Values estimated by a neural network for possibly hypothetical materials (not calculations).

## TaPd3Au2 (Cmmm, #65)
ML-DFT-r2SCAN results
plasma frequency: 3.62 eV

## Hf4IrPt2Rh (P4/nmm, #129)
ML-DFT-r2SCAN results
G: 47.5 GPa

## CaFeAs3 (P63/mmc, #194)
ML-DFT-r2SCAN results
G: 24.6 GPa

## Ru3Te8 (R-3, #148), (21-31)-oriented surface
ML-DFT-r2SCAN results
surface energy σ: 0.69 J/m2

## La2CrAuO6 (P63/mmc), (10-10) surface, from the bulk band edges
ML-DFT-HSE06 results
E_vac − E_VBM: 5.49 eV

## Cs2TlTiOF5 (I4mm, #107)
ML-DFT-r2SCAN results
static dielectric constant ε_0: 13.4

## Ti4Be5CrCo3Pt3 (Cmm2)
ML-DFT-r2SCAN results
G: 107 GPa

## AlCrSe3 (Cm, #8), (100)-oriented surface
ML-r2SCAN+rVV10 results
E_vac − E_VBM: 5.79 eV

## Li3Fe2CoRh (P6/mmm, #191)
ML-DFT-r2SCAN results
G: 40.5 GPa

## a-Ge14Sb7Te79
ML-r2SCAN with HSE06's shift results
remark: a learned potential made the glass; this method failed a lab check
predicted Tauc gap: 0.56 eV

## SmPtGeBr7 (Ibam, #72)
ML-r2SCAN+rVV10 results
hole effective mass m_h*: 2.03 mₑ

## elemental antimony (P6/mmm, #191)
ML-DFT-r2SCAN results
mean linear CTE at 300 K: 14.8 ×10⁻⁶ K⁻¹